Learned estimates of DFT results for known or invented materials (not first-principles results).

With ML-GGA-PBEsol, we obtain for Fe3Mo3Sb (space group Fd-3m, cubic) an estimated band gap of 0.00 eV.
With ML-HSE06 + SOC, we obtain for a Si0.53125Sn0.46875/Si0.34375Ge0.65625 heterostructure (substrate: Ge(001)) (remark: this method failed a lab check) a VBO (Si0.53125Sn0.46875 relative to Si0.34375Ge0.65625) of 0.14 eV.
Calculations on P21/c Ba2TiO4(010) on P-3m1 MgBr2(0001) with ML-r²SCAN+rVV10 with HSE06 band edges yield a VBO (Ba2TiO4 relative to MgBr2) of 2.59 eV.
With ML-r²SCAN+rVV10, we obtain for melt-quenched amorphous SnO2-Ga2O3-La2O3-SiO2 (13.8 mol% Ga2O3, 9.6 mol% SiO2 and 6 mol% La2O3, balance SnO2) (remark: a learned potential made the glass) an elastic modulus (E) of 115 GPa.
Calculations on bilayer MgCl2 with ML-r²SCAN+rVV10 (remark: this method failed a lab check) yield a separation work of 0.168 J m⁻².
With ML-RPBE, we obtain for a (101)-oriented GeIr3 surface (space group I4/mcm, tetragonal) a RPBE-calculated carbon adsorption energy ΔE_C* of 1.65 eV.
With ML-r²SCAN, we obtain for Cu and Ag on each other's sites in NaAg2CuHf2O6 (space group C2/m) (charge: 0) an energy required to interchange two atoms on nearby lattice sites of 0.55 eV.
Calculations on an Al0.1875Ga0.8125P0.5Sb0.5/Si0.125Ge0.875 heterostructure (substrate: Ge(110)) with ML-HSE06 + SOC (remark: this method failed a lab check) yield a CBO (Si0.125Ge0.875 relative to Al0.1875Ga0.8125P0.5Sb0.5) of -0.08 eV.
Calculations on Al_{Cd} in CdCuGaS3 (space group Cm, monoclinic) (in the growth that favours it most) with ML-r²SCAN with HSE06 band edges (remark: further charges may be stable) yield a defect formation energy E^f for a mid-gap Fermi level of 0.24 eV.
Calculations on NbZn7 (space group Fm-3m, cubic) with ML-r²SCAN yield an estimated band gap of 0.00 eV.
Calculations on melt-quenched amorphous Ge44Te28Sb17Se11 with ML-r²SCAN with HSE06's shift (remark: a learned potential made the glass; this method failed a lab check) yield an estimated Eg (Tauc) of 0.39 eV.
With ML-HSE06 + SOC, we obtain for an Al0.8125Ga0.1875As/AlAs0.875P0.125 heterostructure (substrate: GaAs0.875Sb0.125(001)) (remark: this method failed a lab check) a VBO (Al0.8125Ga0.1875As relative to AlAs0.875P0.125) of 0.14 eV.